a RuAl (110) coating on Fe2P-type Pd2Si (0001) was studied in ML-r2SCAN+rVV10 (remark: this method failed a lab check), where its work of interfacial separation per unit area equals 3.33 J/m^2.

SrPdIn2 (#63) was studied in ML-r2SCAN, where its resistivity ρ at 300 K equals 20.6 micro-ohm cm.

Within ML-r2SCAN, Nb6FeSn2P3 (#123) is found to have a Drude plasma frequency calculated with r2SCAN of 2.65 eV.

Within ML-r2SCAN, Si0.67Ti0.17Mg0.16O1.84 glass (remark: a learned potential made the glass) is found to have a predicted band gap including tail states of 3.14 eV.

Fm-3m HoTe(100) on Fd-3m La2Zr2O7(110) was studied in ML-r2SCAN+rVV10 with HSE06 band edges (remark: this method failed a lab check; 4f levels left out), where its Ec − EF at the interface equals 0.98 eV.

a Li4Sc3Mo6Ga2C6(001) slab (#12) was studied in an ML model of the study of adsorption in HSE06+D4 (starting from r2SCAN's structures), where its adsorption energy ΔE_Cl calculated with HSE06+D4 equals -1.99 eV.

Within ML-r2SCAN, Ni2Cu2Zn3Ge (#85) is found to have a predicted VBM–CBM gap of 0.00 eV.

Within ML-r2SCAN, an Ir5Pt4Ge(010) slab (#65) is found to have a surface energy per unit area of 1.55 J/m^2.